Formula, Theory, Remark, Separation work [J m-2]
Ni(001) on Mo-ended MoC(0001) (tungsten carbide structure), ML-r2SCAN+rVV10, this method failed a lab check, 5.24
Pd(001) on Nb2C(01−11) (anti-CdI2 structure), ML-r2SCAN+rVV10, this method failed a lab check, 4.40
film of Cu₃Au(111) on TiO2-ended SrTiO₃(001) (cubic perovskite structure), ML-r2SCAN+rVV10, this method failed a lab check, 1.03
film of Ga(010) on RuO₂(100) (rutile structure), ML-r2SCAN+rVV10, this method failed a lab check, 2.34
Ir(111) on Mo2C(110) (ζ-Fe2N structure), ML-r2SCAN+rVV10, this method failed a lab check, 4.74
film of Pt₃Sn(111) on HfO₂(001) (tetragonal zirconia structure), ML-r2SCAN+rVV10, this method failed a lab check, 0.87
K(110) on SrMoO4(001) (scheelite structure), ML-r2SCAN+rVV10, this method failed a lab check, 0.46
Sn(100) on WO3(001) (monoclinic tungsten trioxide structure), ML-r2SCAN+rVV10, this method failed a lab check, 0.57
film of Al(001) on VB(101) (CrB structure), ML-r2SCAN+rVV10, this method failed a lab check, 3.38
film of Pd(001) on B-ended ScB₂(112̄1) (aluminium diboride structure), ML-r2SCAN+rVV10, this method failed a lab check, 4.54
film of Rh(001) on TaC(001) (rock salt structure), ML-r2SCAN+rVV10, this method failed a lab check, 4.08
film of NiAl(110) on Ga₂O₃(0001) (corundum structure), ML-r2SCAN+rVV10, this method failed a lab check, 1.47
Re(0001) on Sr-ended SrHfO3(101) (orthorhombic perovskite structure), ML-r2SCAN+rVV10, this method failed a lab check, 1.07
film of Pt₃Sn(111) on Ti-ended PbTiO₃(100) (tetragonal perovskite structure), ML-r2SCAN+rVV10, this method failed a lab check, 1.10
film of Li(110) on Sn-ended CaSnO₃(010) (orthorhombic perovskite structure), ML-r2SCAN+rVV10, this method failed a lab check, 2.80
film of CuZn(110) on In₂O₃(110) (bixbyite structure), ML-r2SCAN+rVV10, this method failed a lab check, 1.52